These calculated values have been blurred a little, so none is exact

Task: estimate the approximate hybrid DFT (HSE06) result for Zr$_{Al}$-Ca$_{Al}$ in sapphire (Al$_2$O$_3$).
Answer: binding energy (positive if they attract) (Ca_Al(0) + Zr_Al(+1) → Ca_Al–Zr_Al(+1)) 0.62 eV

Task: estimate the approximate hybrid DFT (HSE06) result for V$_{O}$-N$_{O}$ in hafnon (HfSiO$_4$).
Answer: binding energy (positive if they attract) (between neutral defects) 1.53 eV

Task: estimate the approximate hybrid DFT (HSE06) result for N$_{O}$-Al$_{Sn}$ in rutile SnO$_2$ in #136.
Answer: binding energy (positive if they attract) (Al_Sn(-1) + N_O(0) → Al_Sn–N_O(-1)) 0.43 eV

Task: estimate the approximate hybrid DFT (HSE06) result for Ga$_{Hf}$-Al$_{Hf}$ in ordered Hf$_{0.5}$Zr$_{0.5}$O$_2$ in #7 (ordered arrangement of the alloy atoms) (remark: some electrons of Al_Hf–Ga_Hf(-4) may be the host's own; Al_Hf–Ga_Hf(-4) may not be converged; some electrons of Ga_Hf(-3) may be the host's own; the host may rearrange around Ga_Hf(-3)).
Answer: binding energy (positive if they attract) (Al_Hf(-1) + Ga_Hf(-3) → Al_Hf–Ga_Hf(-4)) 0.19 eV

Q: What does approximate hybrid DFT (HSE06) give for As$_{Ge}$-As$_{Ge}$ in rutile GeO$_2$ in #136?
A: The binding energy (positive if they attract) (As_Ge(-1) + As_Ge(+1) → As_Ge–As_Ge(0)) is 0.11 eV.

Q: What does approximate hybrid DFT (HSE06) give for Sn$_{Ga}$-F$_{O}$ in InGaZnO$_4$ in #10 (ordered arrangement of the alloy atoms)?
A: The binding energy (positive if they attract) (F_O(+1) + Sn_Ga(+1) + 2 e⁻ → F_O–Sn_Ga(0)) is -0.26 eV.

Task: estimate the approximate hybrid DFT (HSE06) result for F on O's site next to Ga on In's site in bixbyite In2O3 in Ia-3.
Answer: binding energy (positive if they attract) (Fermi level at mid-gap) 0.5 eV

Task: estimate the approximate hybrid DFT (HSE06) result for H$_{i}$-La$_{Hf}$ in HfO$_2$ in #29 (remark: the host may rearrange around La_Hf–H_i(+2); the host may rearrange around La_Hf(+2)).
Answer: binding energy (positive if they attract) (Fermi level at the host's own trapped hole's level) -0.05 eV

Task: estimate the approximate hybrid DFT (HSE06) result for C$_{O}$-As$_{Si}$ in alpha-quartz SiO$_2$ in #154 (remark: As_Si–C_O(-3) has rearranged away from the named sites; the host may rearrange around As_Si–C_O(-3); As_Si–C_O(-3) may not be converged; As_Si–C_O can rearrange into a lower defect).
Answer: binding energy (positive if they attract) (As_Si(-1) + C_O(-2) → As_Si–C_O(-3)) -0.91 eV

Task: estimate the approximate hybrid DFT (HSE06) result for Mg$_{B}$-B$_{N}$ in h-BN in #194.
Answer: binding energy (positive if they attract) (B_N(0) + Mg_B(-1) → B_N–Mg_B(-1)) 2.21 eV

Q: What does approximate hybrid DFT (HSE06) give for Ga on Si's site next to P on Si's site in 4H-SiC in P63mc?
A: The binding energy (positive if they attract) (Fermi level at the conduction band's bottom) is 0.29 eV.

Task: estimate the approximate hybrid DFT (HSE06) result for H$_{i}$-V$_{Al}$ in AlAs (remark: v_Al–H_i can rearrange into a lower defect; v_Al can rearrange into a lower defect).
Answer: binding energy (positive if they attract) (v_Al(-1) + H_i(-1) → v_Al–H_i(-2)) 2.39 eV

Task: estimate the approximate hybrid DFT (HSE06) result for O$_{i}$-Ge$_{La}$ in hexagonal La$_2$O$_3$ (remark: the host may rearrange around O_i(+2)).
Answer: binding energy (positive if they attract) (Ge_La(+1) + O_i(+2) → Ge_La–O_i(+3)) 0.24 eV

Q: What does approximate hybrid DFT (HSE06) give for Y$_{Zr}$-Ga$_{Zr}$ in m-ZrO$_2$ (remark: the host may rearrange around Ga_Zr–Y_Zr(0))?
A: The binding energy (positive if they attract) (between neutral defects) is 1.39 eV.

Q: What does approximate hybrid DFT (HSE06) give for H$_{i}$-Ti$_{Al}$ in AlN?
A: The binding energy (positive if they attract) (Ti_Al(+1) + H_i(-1) → Ti_Al–H_i(0)) is 1.3 eV.

Task: estimate the approximate hybrid DFT (HSE06) result for O$_{i}$-H$_{i}$ in beta-Si$_3$N$_4$ in #176.
Answer: binding energy (positive if they attract) (between neutral defects) 2.81 eV

Task: estimate the approximate hybrid DFT (HSE06) result for Mg$_{Ga}$-B$_{Ga}$ in GaAs.
Answer: binding energy (positive if they attract) (between neutral defects) -0.07 eV

Task: estimate the approximate hybrid DFT (HSE06) result for Zn$_{Ga}$-Si$_{In}$ in CuAu-type In$_{0.5}$Ga$_{0.5}$As (ordered arrangement of the alloy atoms).
Answer: binding energy (positive if they attract) (Si_In(+1) + Zn_Ga(-1) → Si_In–Zn_Ga(0)) 0.59 eV

Q: What does approximate hybrid DFT (HSE06) give for Be on C's site next to O on C's site in C in Fd-3m?
A: The binding energy (positive if they attract) (Be_C(-1) + O_C(0) → Be_C–O_C(-1)) is 5.39 eV.

Task: estimate the approximate hybrid DFT (HSE06) result for O$_{N}$-Al$_{Si}$ in sinoite (Si$_2$N$_2$O).
Answer: binding energy (positive if they attract) (Fermi level at mid-gap) 1.55 eV

Q: What does approximate hybrid DFT (HSE06) give for Sc$_{Ga}$-Li$_{Ga}$ in GaN?
A: The binding energy (positive if they attract) (Li_Ga(0) + Sc_Ga(0) → Li_Ga–Sc_Ga(0)) is 0.02 eV.

Q: What does approximate hybrid DFT (HSE06) give for O$_{S}$-F$_{S}$ in 2H-MoS$_2$?
A: The binding energy (positive if they attract) (F_S(0) + O_S(0) → F_S–O_S(0)) is 0.14 eV.

Q: What does approximate hybrid DFT (HSE06) give for In on Si's site next to N on Si's site in diamond cubic Si in Fd-3m?
A: The binding energy (positive if they attract) (Fermi level at the valence band's top) is 1.5 eV.

Q: What does approximate hybrid DFT (HSE06) give for V$_{O}$-B$_{Be}$ in wurtzite BeO in #186 (remark: B_Be–v_O can rearrange into a lower defect)?
A: The binding energy (positive if they attract) (B_Be(-1) + v_O(0) → B_Be–v_O(-1)) is 1.48 eV.